Predictions of a model fitted to DFT for known or invented materials:

ML-DFT-r2SCAN run on BaIn2Te4 (Cccm, orthorhombic) finished: r2SCAN high-frequency relative permittivity = 7.30